These calculated values have been blurred a little, so none is exact

| formula | space group | system | theory | remark | result |
|---|---|---|---|---|---|
| BN | F-43m | oxygen–sulfur complex (O(N)–S(N)) | approximate hybrid DFT (HSE06) | - | (2+/0) charge transition level above the VBM 4.56 eV |
| beta-Ga2O3 | C2/m | Al on Ga's site next to Fe on Ga's site | approximate hybrid DFT (HSE06) | - | (1+/0) charge transition level above the VBM 0.46 eV |
| 4H-SiC | P6₃mc | chlorine–vacancy complex (Cl(C)–V(C)) | approximate hybrid DFT (HSE06) | Cl_C–v_C(+1) has rearranged away from the named sites; Cl_C–v_C(0) has rearranged away from the named sites | (1+/0) charge transition level above the VBM 2.2 eV |
| GaAs | - | silicon–vacancy complex (Si(As)–V(As)) | approximate hybrid DFT (HSE06) | - | (0/2-) charge transition level above the VBM 1.3 eV |
| alpha-quartz SiO₂ | - | sulfur–oxygen complex (S(O)–Oᵢ) | approximate hybrid DFT (HSE06) | - | (1+/0) charge transition level above the VBM 2.63 eV |
| baddeleyite-type HfO₂ | - | barium–copper complex (Ba(Hf)–Cuᵢ) | approximate hybrid DFT (HSE06) | - | (1+/0) charge transition level above the VBM 1.14 eV |
| α-Al₂O₃ | R-3c | carbon–copper complex (C(O)–Cuᵢ) | approximate hybrid DFT (HSE06) | C_O–Cu_i(+8) may not be converged; C_O–Cu_i(+7) may not be converged; the host may rearrange around C_O–Cu_i(+7); a level of C_O–Cu_i may be missing | (8+/7+) charge transition level above the VBM 0.14 eV |
| HfSiO4 | I41/amd | Al on Si's site next to Ti on Hf's site | approximate hybrid DFT (HSE06) | - | (2-/3-) charge transition level above the VBM 6.57 eV |
| rhombohedral LaAlO3 | R-3c | N on O's site next to a vacancy of Al | approximate hybrid DFT (HSE06) | - | (3-/4-) charge transition level above the VBM 2.7 eV |
| AlN | - | yttrium–zirconium complex (Y(Al)–Zr(Al)) | approximate hybrid DFT (HSE06) | - | (0/1-) charge transition level above the VBM 5.05 eV |
| hexagonal La₂O₃ | P-3m1 | nitrogen–silicon complex (N(O)–Si(La)) | approximate hybrid DFT (HSE06) | - | (0/2-) charge transition level above the VBM 4.78 eV |